Surrogate-model predictions

| compound | method | remark | work of separation [J/m²] |
|---|---|---|---|
| MnF$_{2}$(110) with a Rh$_{2}$P(111) overlayer | ML-r²SCAN+rVV10 | this method failed a lab check: work of separation | 0.65 |
| Ba$_{3}$SnO(100) with a tetragonal MoO$_{2}$(001) overlayer | ML-r²SCAN+rVV10 | - | 1.66 |